At the ML-r2SCAN meta-GGA level, tetragonal CaCo2F8 (space group I422) (absolute temperature 300 K) shows a median speed (heat carriers) of 2.42 km/s.
At the ML-r2SCAN with spin–orbit coupling level, monoclinic YAsO3 (space group P21/c) shows a conduction spin splitting coefficient α of 0.0000 eV Å.
At the ML-r2SCAN meta-GGA level, the (11-20) surface of rhombohedral Al3O3(PO4) (space group R3m) shows a predicted gap at face of 4.13 eV.
At the ML-r2SCAN meta-GGA level, trigonal Sc6Ti2Mn12In3Co (space group P3m1) shows a Young's modulus of 125 GPa.
According to ML-r2SCAN meta-GGA, monoclinic Tm2In3Si2 (space group C2/m) has a hydrostatic bulk modulus of 74 GPa.
At the ML-r2SCAN meta-GGA level, orthorhombic SrNiAl (space group Pbcm) shows an elastic constant (C12) of 31 GPa.
At the ML-r2SCAN meta-GGA level, tetragonal NiCoIr2 (space group I-4m2) shows a net magnetic moment of 0.586 μB per atom.
According to ML-r2SCAN+rVV10, Y8Si3AsTe4 (space group R-3m) has a cohesive energy of 5.34 eV/atom.